Rough figures, taken from calculations and perturbed at random

| formula | symmetry | system | method | binding energy (positive if they attract) (between neutral defects) [eV] |
|---|---|---|---|---|
| bixbyite In2O3 | Ia-3 | Zn_In-Zr_In complex | approximate HSE06 | 2.55 |